Estimates for ideal, clean interfaces

According to ML-estimated r2SCAN+rVV10, Cs(110) with a TaB2(0001) overlayer has a work of separation of 1.3 J m-2.

According to ML-estimated r2SCAN+rVV10, TaSe3(10-2) with a Nb3Si2(100) overlayer has a work of separation of 2.6 J m-2.

At the ML-estimated r2SCAN+rVV10 level, Ca2PI(10-14) with a Pd3S(001) overlayer (remark: this method failed a lab check: work of separation) shows a work of separation of 1.6 J m-2.

At the ML-estimated r2SCAN+rVV10 level, Au(100) with a ScAl3(111) overlayer shows a work of separation of 3.1 J m-2.

According to ML-estimated r2SCAN+rVV10, Ag(001) on SrMoO4(112) (scheelite structure) (remark: this method failed a lab check: a work of adhesion's change between two substrates) has a work of separation of 0.6 J m-2.

According to ML-estimated r2SCAN+rVV10, SiC(111)A [F-43m] with a PtSi(100) overlayer (remark: this method failed a lab check: work of separation) has a work of separation of 3.9 J m-2.

At the ML-estimated r2SCAN+rVV10 level, Pm-3m ErMg(110) on I41/amd Mo2N(100) shows a work of separation of 3 J m-2.

According to ML-estimated r2SCAN+rVV10, YPo(100) with a Li(100) overlayer has a work of separation of 0.6 J m-2.